Properties predicted by machine learning for known or invented materials (not simulated directly)

Q: What does ML-r2SCAN give for amorphous Si77C23 at 2.565 g/cm³ (remark: a learned potential made the glass)?
A: The total dielectric constant (electronic + ionic) is 18.2.

Q: What does ML-r2SCAN+rVV10 give for monolayer phosphorene on graphite?
A: The energy per unit area to separate the interface into unrelaxed slabs is 0.34 J/m^2.

Q: What does ML-HSE06 give for the Ni(Cu) defect in Cu2MgGeTe4 [I-42m, tetragonal] (remark: further charges may be stable)?
A: The (+/0) defect level above the top of the valence band is 0.26 eV.

Task: estimate the ML-r2SCAN result for Rb3BiO3 [P2_13, cubic].
Answer: static k value 7.5

Q: What does ML-HSE06 with spin–orbit coupling give for SiGe (Ge content 93.75%)/SnGe (Ge content 50%), strained to Si0.75Ge0.25 (001) (remark: this method failed a lab check)?
A: The valence band offset of Si0.0625Ge0.9375 with respect to Sn0.5Ge0.5 is -0.40 eV.

Q: What does ML-r2SCAN+rVV10 give for monolayer BiOI on TaS2?
A: The energy per unit area to separate the interface into unrelaxed slabs is 0.25 J/m^2.

Q: What does ML-r2SCAN give for Th6Zn7 [Pbam, orthorhombic]?
A: The heat of formation is -0.23 eV per atom.

Task: estimate the ML model of a learned potential result for amorphous Te74Ga18Si8.
Answer: ρ_mass 5.13 g/cm3

Task: estimate the ML-r2SCAN result for TbBi2O4Br [P2_1/c, monoclinic] (remark: without LO-TO splitting).
Answer: top zone-centre optical mode 582 cm-1

Task: estimate the ML-HSE06 result for Ta3Cr8Al [P3m1, trigonal].
Answer: estimated electronic band gap 0.00 eV

Q: What does ML-r2SCAN with HSE06's shift give for amorphous Ta84Zr16 oxide (remark: a learned potential made the glass; this method failed a lab check)?
A: The estimated optical band gap Eg from the Tauc plot is 4.68 eV.

Task: estimate the ML-r2SCAN+U result for Ni2TiO4 [Cmmm].
Answer: shear modulus of elasticity 79 GPa

Task: estimate the ML-r2SCAN result for Ba2RhPdIn4 [Amm2, orthorhombic].
Answer: plasma energy 3.69 eV

Q: What does ML-HSE06 give for TiOCl [Pmmn, orthorhombic]?
A: The clamped-ion dielectric permittivity ε(∞) is 3.76.

Q: What does ML-r2SCAN give for Ca2Pd3CuGe4 [R-3m, rhombohedral]?
A: The heat of formation is -0.59 eV per atom.

Q: What does ML-r2SCAN give for CdAsO3F [P2_1, monoclinic] (remark: without LO-TO splitting)?
A: The top zone-centre optical mode is 918 cm-1.

Q: What does ML-r2SCAN+U and HSE06 give for BiV(BO3)2 [R-3m, rhombohedral]?
A: The static k value is 19.6.

Q: What does ML-r2SCAN give for the (20-1) surface of SnIrTe4 [C2/m]?
A: The vacuum work function is 4.98 eV.

Q: What does ML-r2SCAN+rVV10 give for Fm-3m CdF2(110) on P63/mmc WSe2(0001) (remark: this method failed a lab check)?
A: The W_sep is 0.41 J/m^2.

Task: estimate the ML-r2SCAN with HSE06 band edges result for the C(O) defect in Mg6TiO8 [Fm-3m, cubic] (under the most favorable growth conditions for the defect) (remark: further charges may be stable).
Answer: formation energy ΔEf with the Fermi level at the center of the bandgap 4.68 eV

Q: What does ML-HSE06 give for Nb2O5 [P4/n, tetragonal]?
A: The estimated electronic band gap is 3.91 eV.

Task: estimate the ML-r2SCAN result for Sr3Er2InRuO13 [Amm2, orthorhombic].
Answer: shear modulus of elasticity 55 GPa

Task: estimate the ML-r2SCAN+rVV10 result for the MnBi2Se4 homobilayer (remark: this method failed a lab check).
Answer: work of separation W_sep 0.296 J/m^2

Task: estimate the ML-r2SCAN result for the (111) V5CrRu6 surface [Cmmm, orthorhombic].
Answer: vacuum work function 4.16 eV

Task: estimate the ML-r2SCAN+rVV10 with HSE06 band edges result for the V(In) defect in Ag2InGaTe2Se2 [C2, monoclinic] (under the most favorable growth conditions for the defect) (remark: further charges may be stable).
Answer: formation energy ΔEf with the Fermi level at the center of the bandgap 1.84 eV

Task: estimate the ML-HSE06 result for KSnSb [R-3m].
Answer: clamped-ion dielectric permittivity ε(∞) 10.2

Task: estimate the ML model of the study of a defect (r2SCAN, against HSE06's band edges) result for the N(O) defect in Bi2MoO6 [Aea2, orthorhombic] (remark: further charges may be stable).
Answer: ΔHf of the defect at EF = E_VBM + Eg/2 in its most favorable growth limit 2.97 eV

Task: estimate the ML-HSE06 result for C2H6Si2S6 [P2_1/c, monoclinic].
Answer: estimated electronic band gap 4.08 eV

Task: estimate the ML-r2SCAN result for ordered K1.5Li1.5P [R-3m, rhombohedral].
Answer: clamped-ion dielectric permittivity ε(∞) 4.95

Task: estimate the ML-HSE06 with spin–orbit coupling result for AlAsP (P content 25%)/AlAsP (P content 6.25%), strained to InP (110) (remark: this method failed a lab check).
Answer: valence band offset of AlAs0.75P0.25 with respect to AlAs0.9375P0.0625 -0.03 eV

Q: What does ML-r2SCAN give for amorphous Nb2O5-HfO2 (molar ratio 73.9:26.1) (remark: a learned potential made the glass)?
A: The total dielectric constant (electronic + ionic) is 22.3.

Task: estimate the ML-r2SCAN+rVV10 with HSE06 band edges result for P63/mmc Hf(0001) on P-4m2 Si3Ge(210) [diamond structure (310)] (remark: this method failed a lab check).
Answer: n-type Schottky barrier 0.38 eV